{"compound": "SnScZrO4", "space_group": "P3m1", "method": "ML-r²SCAN", "bulk modulus B [GPa]": 95}
{"compound": "Bi2Ag2SrBaF12", "space_group": "P42nm", "method": "ML-HSE06", "ε∞": 2.6}
{"compound": "rock-salt ThSe(100)/monoclinic Ta2O5(100) interface", "method": "ML-r²SCAN+rVV10 with HSE06 band edges", "remark": "this method failed a lab check", "ΦBn [eV]": 0.3}
{"compound": "Ni3MoO6", "space_group": "R3", "system": "neutral Ni vacancy, Ni-rich", "method": "ML-r²SCAN", "ΔEf [eV]": 3.5}
{"compound": "MoFeHgO4", "space_group": "Imma", "system": "(110) face, from the bulk band edges", "method": "ML-HSE06", "ionization potential [eV]": 5.3}
{"compound": "TiH2 on AlN(000-1)", "method": "ML-r²SCAN with HSE06 band edges", "remark": "this method failed a lab check", "ΦBn [eV]": 1.8}
{"compound": "ZrV3S", "space_group": "P4332", "method": "ML-r²SCAN", "bulk modulus B [GPa]": 168}
{"compound": "La13In2", "space_group": "Immm", "method": "ML-r²SCAN", "shear modulus [GPa]": 15}